To the reader: each result here is what a machine-learned model estimates the named functional would give, not a calculation or measurement. Some random noise has been added.

If surrogate HSE06 is used for a single Hf interstitial immediately neighbouring the Br-on-Si substitution in SiGe, ordered as zinc blende (the real alloy is random) (remark: all defects neutral), the resulting defect-defect binding energy is 2.4 eV.
The surrogate HSE06 data give the interstitial trapping energy (energy before capture minus energy after, neutral charge states throughout) for germanium containing the F_i defect attached to the vacancy-dopant cluster Ga3V as 2.8 eV.
The short answer is that the surrogate HSE06 pair binding energy for N on the Si sublattice and the Be_Si substitutional defect in adjacent positions in the silicon lattice (remark: all defects neutral) is 2.0 eV.
Q: What is the surrogate HSE06 neutral complex binding energy for the La_Ge substitutional defect as a nearest neighbour of an extra Co atom between lattice sites in Ge (Fd-3m)? A: 1.85 eV.
With surrogate HSE06, the capture energy (drop in energy on adding one neutral interstitial to the neutral cluster) for one Ti atom in an interstitial position trapped by a vacant site bordered by three Bi in substitutional positions in Si is 1.23 eV.
